# Neural-network predictions for known or invented materials (not calculations)

Formula; Symmetry; Method; Predicted direct gap E_g^dir [eV]
CsRb2AlAs2; C2/c, #15; ML-r2SCAN+rVV10; 0.94
HgInAlS4; P2/m, #10; ML-r2SCAN+rVV10; 1.66
Cu6Ti5Se14(CSe4); P1, #1; ML-r2SCANh; 0.98
ZnCr16Ni7O56; P-1; ML-r2SCAN+U+rVV10; 2.14
Co2MnGeO6; P1, #1; ML-r2SCAN+U; 1.01
TlYCl4; C2/c, #15; ML-DFT-HSE06; 5.19
YSc3C3; R3c, #161; ML-DFT-HSE06; 1.20
YAsTe3; P21/m, #11; ML-r2SCAN+rVV10; 0.94
Tl2Sr10SnGe2Te19; C2, #5; ML-DFT-HSE06; 1.08
Ge13H19NO; Cc; ML-DFT-HSE06; 2.89
RbO; Pmna; ML-DFT-HSE06; 3.75
Gd2Mg2O5; Pnma, #62; ML-DFT-r2SCAN; 3.82
Mg3H4O; P-3, #147; ML-DFT-HSE06; 5.61
MgCoO3; P3m1, #156; ML-DFT-HSE06; 2.32
Ge13F42; Pm, #6; ML-DFT-HSE06; 5.48
K2Ag4S3; C2/m, #12; ML-DFT-r2SCAN; 0.41
Ag2HgSiO4; I-42m, #121; ML-r2SCANh; 1.23
RaSrZn6O8; P2/c; ML-DFT-HSE06; 3.10
YCrSe3; C2/m; ML-r2SCAN+rVV10; 0.61
MgSrAl2O4F2; Pnma; ML-DFT-r2SCAN; 5.60
Sr8N5Cl; I-4; ML-DFT-HSE06; 2.14
Zr4MnFeSn2O12; Cc, #9; ML-DFT-HSE06; 2.75
SnCdZnF6; C2/c, #15; ML-DFT-r2SCAN; 3.55
Cu(TaO3)2; P-1, #2; ML-r2SCAN+U+rVV10; 2.48